Estimates only: a machine-learned model predicted what each named method would give, and no value below is a calculation or measurement. Some random noise has been added.

The table lists the estimated DFT (r2SCAN) bulk-to-interface transfer energy (dopant energy at the best interface site minus that in the semiconductor) for interstitial W sitting between the CoSi film and the Si (110) surface (remark: an idealized interface) as -3.6 eV.
Density functional theory with estimated hybrid DFT (HSE06) puts the pair binding energy (energy cost of separating the pair) for neutral pair from neutral constituents for C on Si's site next to interstitial Ag in zinc-blende SiGe (F-43m, an ordered alloy) at 0.2 eV.
Estimated binding energy (positive if they attract) (between neutral defects) for a C interstitial defect neighboring a Cr interstitial defect in zinc-blende SiGe (ordered alloy) (estimated hybrid DFT (HSE06)): 1.9 eV.
In the estimated hybrid DFT (HSE06) description of C replacing Te next to the Mn interstitial (C(Te)–Mnᵢ) in zinc-blende CdTe, the pairing energy (neutral defects, positive means attraction) is 3.22 eV.
Note on N at an interstitial site sitting between the TiAl2 film and the Si (110) surface (remark: an idealized interface): segregation energy (dopant energy at the best interface site minus that inside the semiconductor) with estimated DFT (r2SCAN) is -2.4 eV.
If you need the relaxed interfacial work of separation for the interface between Tl (0001) and Mo2C (110) containing B at an areal density of 9.2 nm^-2 (remark: not checked against measurements), estimated DFT (r2SCAN) gives about 1.10 J m⁻².
The predicted energy of segregation (dopant at the optimal interface site minus dopant in the semiconductor) for substitutional S located at the Si (111)/Rh2Si boundary (remark: an idealized interface), using estimated DFT (r2SCAN), is about -1.6 eV.
Estimated segregation energy per atom (most stable interface position minus a position inside the semiconductor) for substitutional Mg sitting between the Mg (hcp) film and the Si (110) surface (remark: an idealized interface) (estimated DFT (r2SCAN)): -2.07 eV.
In the case of a layer of W (110) on a substrate of baddeleyite-structured HfO2 (-111) with P at a dose of 6.9e14 cm^-2 sandwiched between them (remark: not checked against measurements), the relaxed work of adhesion from estimated DFT (r2SCAN) is 0.4 J m⁻².
